Properties predicted by machine learning for possibly hypothetical materials (not first-principles results).

When Ra$_{3}$Li$_{8}$SiP$_{9}$O$_{6}$ (P2$_{1}$/c) is calculated with ML-r²SCAN+rVV10, the B$_{0}$ is 52 GPa. We ran ML-DFT (r2SCAN) on DyRu2Al (Fm-3m) and found that its B$_{0}$ is 157 GPa. When Sc8Al12Ni2Pt3 (I4mm) is calculated with ML-DFT (r2SCAN), the B$_{0}$ is 111 GPa. We ran ML-DFT (r2SCAN) on Ti$_{6}$Ge$_{2}$O (P$\bar{3}$m1) and found that its B$_{0}$ is 151 GPa. When Tl$_{3}$NbSe$_{3}$S (R3m) is calculated with ML-r²SCAN+rVV10, the B$_{0}$ is 22.9 GPa. We ran ML-DFT (r2SCAN) on hydroxylborite (Mg$_{3}$(BO$_{3}$)(OH)$_{3}$) and found that its B$_{0}$ is 105 GPa. We ran ML-DFT (r2SCAN) on Ti3Ni2Au (Pmm2) and found that its B$_{0}$ is 160 GPa. We ran ML-DFT (r2SCAN) on La4Mg3Ta2O12 (P3m1) and found that its B$_{0}$ is 159 GPa. When Ba$_{2}$PtAuAs$_{2}$ (Cmmm) is calculated with ML-DFT (r2SCAN), the B$_{0}$ is 64 GPa. When Pd$_{6}$Ni$_{5}$Bi (Immm) is calculated with ML-DFT (r2SCAN), the B$_{0}$ is 166 GPa. We ran ML-DFT (r2SCAN) on La$_{3}$Mn$_{2}$In$_{3}$ (C2/m) and found that its B$_{0}$ is 49.7 GPa. When CsW$_{2}$S$_{6}$ (I$\bar{4}$2m) is calculated with ML-DFT (PBEsol), the B$_{0}$ is 15.5 GPa. When Mg2SnSe4 (Pnma) is calculated with ML-r²SCAN+rVV10, the B$_{0}$ is 47.3 GPa. When YU$_{5}$Ge (I4/mmm) is calculated with ML-DFT (r2SCAN), the B$_{0}$ is 94 GPa. We ran ML-DFT (r2SCAN) on Ni$_{7}$GeSi$_{2}$ (I4/mmm) and found that its B$_{0}$ is 203 GPa. When Ac$_{6}$Be$_{4}$O$_{13}$ (Cm) is calculated with ML-r²SCAN+U, the B$_{0}$ is 125 GPa.